Estimated by a model fitted to DFT

With surrogate r²SCAN+rVV10, we obtain for ZrSiS(001) (P4/nmm) deposited on In(110) (I4/mmm) a work of separation of 0.49 J/m².
Calculations on Ta₅B₆(010) (Cmmm) deposited on Ti₉Se₂(010) (Pbam) with surrogate r²SCAN+rVV10 yield a work of separation of 3.64 J/m².
With surrogate r²SCAN+rVV10, we obtain for NbN(100) (Fm3̄m) deposited on Ni₃Ge(100) (Pm3̄m) a work of separation of 3.48 J/m².
With surrogate r²SCAN+rVV10, we obtain for Ge(111) (Fd3̄m) deposited on CaZn₂As₂(0001) (P3̄m1) a work of separation of 1.28 J/m².